Crystal; Space group; Method; Predicted band-gap energy [eV]
ZrRh₄As; Cmmm; ML-HSE06; 0.0
Ba₂Mn₇NiF₂₄; Im3̄m; ML-HSE06; 0.0